{"formula": "LaAg3Al(001)", "sg": "I4mm, tetragonal", "xc": "ML-BEEF-vdW, on RPBE's structures", "adsorption energy of N by BEEF-vdW [eV]": -1.31}
{"formula": "Au3InSn2", "sg": "I4/mmm, tetragonal", "case": "neutral vacant Au site (VAu), in the gold-rich limit", "xc": "ML-r²SCAN", "formation energy [eV]": 0.56}
{"formula": "Pd3PtAs8(11-20)", "sg": "R-3, rhombohedral", "xc": "ML-r²SCAN", "surface energy [J/m²]": 1.16}
{"formula": "V(110) in contact with B-terminated aluminium diboride-structured TiB2(0001)", "xc": "ML-r2SCAN+rVV10", "remark": "this method failed a lab check", "work of separation [J/m²]": 6.59}
{"formula": "Sr2AgGaN(10-2)", "sg": "P21/m, monoclinic", "xc": "ML-RPBE", "adsorption energy of H by RPBE [eV]": -0.50}
{"formula": "KCu2Sc3Te6(710)", "sg": "C2/m, monoclinic", "case": "from the bulk band edges", "xc": "ML-HSE", "ionization potential [eV]": 4.56}
{"formula": "Ta2Nb3In(110)", "sg": "P4/mmm, tetragonal", "xc": "ML-GGA-PBEsol", "work function [eV]": 4.60}
{"formula": "Ti3SiN(010)", "sg": "Cmcm, orthorhombic", "xc": "an ML model of the study of adsorption in HSE06+D4 (starting from r2SCAN's structures)", "adsorption energy of H by HSE06+D4 [eV]": -1.19}
{"formula": "β-Al1.25In0.25Ga0.5O3/β-Ga1.5Al0.5O3 heterostructure, coherently strained to (010)-oriented β-Al1.25Ga0.75O3", "xc": "an ML model of a dielectric-dependent hybrid + SOC", "remark": "this method failed a lab check", "electron barrier from the first layer into the second [eV]": -0.21}
{"formula": "Pnma SnS(100) on F-43m InP(111)A, fit 3", "xc": "ML-r2SCAN+rVV10 with HSE06 band edges", "valence offset (film less substrate) [eV]": 0.04}
{"formula": "RuNi15Sn4", "sg": "P4/mmm, tetragonal", "xc": "ML-r²SCAN", "plasma frequency [eV]": 2.28}
{"formula": "Sc2Fe22Ge4As11", "sg": "Pmm2, orthorhombic", "xc": "ML-r²SCAN", "formation energy [eV per atom]": -0.16}